Surrogate-model predictions

- rutile SnO2, interstitial Cr (Cr_{i}) diffusion, singly positive: ML-predicted HSE migration barrier 0.34 eV
- GaP (F-43m), Sr migration by the vacancy mechanism, zinc-blende, on Ga's site, paired with a vacancy of Ga, charge -4: estimated r²SCAN migration barrier 2.38 eV
- wurtzite ZnO, interstitial Au (Au_{i}) diffusion, triply positive: estimated HSE migration barrier 1.37 eV
- zinc-blende BAs, interstitial O (O_{i}) diffusion, doubly negative: ML-estimated HSE migration barrier 1.74 eV
- fcc Ir, V_{Ir}-mediated F_{Ir} diffusion: ML-estimated r²SCAN migration barrier 1.52 eV
- bulk 2H-WSe2, interstitial Zr (Zr_{i}) diffusion, doubly positive: estimated HSE migration barrier 1.77 eV
- zinc-blende ZnSe, V_{Zn}-mediated Ta_{Zn} diffusion, singly positive: ML-predicted HSE migration barrier 1.81 eV
- cuprite Cu2O, interstitial Al (Al_{i}) diffusion, triply positive: estimated HSE migration barrier 0.76 eV